Output of a DFT surrogate for real and hypothetical materials (not first-principles results)

Formula; Symmetry; Case; Theory; Remark; Result
orthorhombic PtPd₃Ti₄ (122) surface; Pmmm, No. 47; -; ML-r²SCAN; -; r2SCAN-calculated hydrogen adsorption energy ΔE_H -0.90 eV
GaAs₁₋ₓPₓ (x = 0.125)/AlₓGa₁₋ₓP (x = 0.5) heterojunction, (110) orientation, at the in-plane lattice constant of Ge; -; -; ML-HSE06 with spin–orbit coupling; this method failed a lab check; barrier height for holes going from GaAs₀.₈₇₅P₀.₁₂₅ to Al₀.₅Ga₀.₅P 0.60 eV
amorphous Ga77Si23 oxide; -; -; ML-r2SCAN with HSE06's shift; "a learned potential made the glass; this method failed a lab check"; estimated band gap energy by the Tauc method 3.85 eV
two-layer SiCr₂S₄ slab; -; -; ML-r2SCAN+rVV10; this method failed a lab check; ideal work of separation 0.327 J m⁻²
rhombohedral Al₄Cr₂FeMn; R3̄m, No. 166; neutral V_Mn defect, Mn-rich; ML-r²SCAN; -; defect formation enthalpy ΔHf 0.62 eV
rhombohedral Ra₅N₃; R3̄m, No. 166; N vacancy hopping, path: the easiest; ML-r2SCAN on a learned potential's paths; -; migration barrier Em 1.16 eV
Na2PdO2; Immm; (011) surface, from the bulk band edges; ML-HSE; -; ionization energy 3.45 eV
orthorhombic SiB; Cmcm, No. 63; -; ML-r²SCAN; -; incompressibility 146 GPa
film of Sb(0001) on Sr-terminated SrHfO₃(010); -; -; ML-r2SCAN+rVV10 with HSE06 band edges; -; n-type Schottky barrier 3.81 eV
monoclinic FeRbS₂; C2/c, No. 15; Hᵢ defect; ML-r2SCAN+rVV10 with HSE06 band edges; further charges may be stable; E(+/0) - E_VBM 1.36 eV
Al₂O₃ with a HfSi overlayer, interfacial oxygen 4.5 nm⁻²; -; -; ML-r²SCAN; a learned potential made the glass; work per unit area to separate the interface without relaxation 2.69 J m⁻²
monoclinic ordered SiSe₀.₅S₁.₅; Cm, No. 8; F_S defect; ML-r2SCAN+rVV10 with HSE06 band edges; further charges may be stable; E(+/0) - E_VBM 1.29 eV
tetragonal MgRb₄I₆; P4/mnc, No. 128; -; ML-r2SCAN+rVV10; without LO-TO splitting; highest optical phonon frequency at Γ 215 1/cm
tetragonal Hf₃Ge₄Rh; P4/mmm, No. 123; -; ML-r²SCAN; -; unscreened plasma frequency 3.81 eV
amorphous SiO2/HfO2 with an oxide layer of 75% V and 25% P; -; -; ML-r²SCAN; "a learned potential made the glass; this method failed a lab check; the HfO2 is largely crystalline"; change in threshold voltage -0.303 V
amorphous Co₈₀La₂₀; -; -; ML-r²SCAN; a learned potential made the glass; per-atom formation energy 0.07 eV/atom
monoclinic Cd₃Mg₆Gd₂Te₃Se₉; Cc, No. 9; -; ML-HSE06+D3; -; estimated E_gap 2.54 eV
trigonal Ba₃Te₂S; P3̄m1, No. 164; -; ML-r2SCAN+rVV10; -; electron effective mass m* 0.41 m0
tetragonal La₂Ga₂SnGe₂Pt₃; P4̄m2, No. 115; -; ML-r²SCAN; -; unscreened plasma frequency 4.44 eV
VGeP; Cmcm; (041) surface; ML-r²SCAN; -; E_vac − EF 4.70 eV
Sb(0001) on Ca-ended CaSnO3(010) (orthorhombic perovskite structure); -; -; ML-r2SCAN+rVV10 with HSE06 band edges; -; n-type Schottky barrier 1.58 eV
AgHg2WOCl3; P-1; -; ML-HSEsol; -; ΔHf -0.87 eV/atom
Ga(SeH)Se; Pna21; Se migration by the interstitial mechanism, path: the easiest; ML-r2SCAN+rVV10 on a learned potential's paths; -; migration barrier Em 0.35 eV
Hg3Se2S; Imm2; (001) surface; ML-r2SCAN+rVV10; -; γ_surf 0.27 J m⁻²
TaMoN(001) deposited on BeO(101̄0); -; -; ML-r2SCAN+rVV10 with HSE06 band edges; this method failed a lab check; n-type Schottky barrier 4.38 eV
triclinic Ti₁₂Bi₁₅CaO₄₈; P1, No. 1; -; ML-r²SCAN; -; hole effective mass 3.7 m0
monoclinic InAg₄Si; P2₁/m, No. 11; -; ML-r²SCAN; -; ΔHf 0.10 eV/atom
amorphous 62SrO-38SiO₂ (mol%); -; -; ML-r²SCAN; a learned potential made the glass; ΔE_form -3.17 eV/atom
triclinic CoTiP₂O₈; P1̄, No. 2; -; ML-r2SCAN+U and HSE06; -; high-frequency dielectric constant ε∞ 3.33
TlInSe₂(110) with a BaS(100) overlayer; -; -; ML-r2SCAN+rVV10; this method failed a lab check; work of separation W_sep 0.36 J m⁻²
tetragonal NiBaTe₂ (001) surface; P4/nmm, No. 129; -; ML-GGA-PBEsol; -; E_vac − EF 4.66 eV
BaₓSr₁₋ₓZrO₃ (x = 0.5)/LaInₓLu₁₋ₓO₃ (x = 0.25) heterojunction, (001) orientation, at the in-plane lattice constant of PbZr₀.₇₅Sn₀.₂₅O₃; -; -; an ML model of a dielectric-dependent hybrid with spin–orbit coupling; this method failed a lab check; barrier height for holes going from Ba₀.₅Sr₀.₅ZrO₃ to LaIn₀.₂₅Lu₀.₇₅O₃ -0.77 eV